A machine-learned model estimated all of the following values to approximate the stated functional; they are not calculations or measurements. Some random noise has been added.

The estimated HSE06 hybrid DFT value of the binding energy (positive if they attract) (between neutral defects) for a pair made of Nb on the Ge site and a C interstitial defect in zinc blende SiGe (F-43m, alloy in an ordered configuration) is 2.83 eV.
The predicted interfacial dopant segregation energy for one Fe atom in an interstitial position at the Si(110) face beneath a layer of Cr3Si (remark: an idealized interface), using estimated r2SCAN meta-GGA, is -2.30 eV.
For interstitial Ni next to interstitial S in zinc-blende SiGe (F-43m, an ordered alloy), estimated HSE06 hybrid DFT gives the binding energy (positive if they attract) (between neutral defects) as 1.5 eV.
Modelling the PdGa5/Si(110) interface with an interstitial Pt atom (remark: an idealized interface) with estimated r2SCAN meta-GGA, one finds that the dopant segregation energy is -2.7 eV.
